Estimates from a network trained on simulations

Sr-Mg-Pt-Ga compound SrMgPtGa2 (Imm2) by ML-r2SCAN meta-GGA → Young's modulus 72 GPa
Y6IrTe2 (yttrium iridium telluride) (P-62m) by ML-r2SCAN+rVV10 → spin polarisation at Fermi level -3 %